* Nb5Y (Cmcm): ML-r2SCAN resistivity times mean free path 8.9 ×10⁻¹⁶ Ω m²
* TaZn2Y2N5 (Cm): ML-r2SCAN Debye temperature 449 K
* BaSrMnOs3S12 (C2/m): ML-r2SCAN+U magnetisation 0.011 T
* Bi2Ga4InAlAs8 (I4/m): ML-r2SCAN hole density of states mass 1.16 m_e